# Properties predicted by machine learning for known or invented materials

| Compound | Symmetry | Functional | Remark | Result |
|---|---|---|---|---|
| crystalline VC–amorphous HfSiO₄ interface | - | ML-r2SCAN | a learned potential made the glass; this method failed a lab check | effective work function 4.76 eV |
| tetragonal AuBCaPt₂ | I4 | ML-r2SCAN | - | intraband plasma frequency 3.02 eV |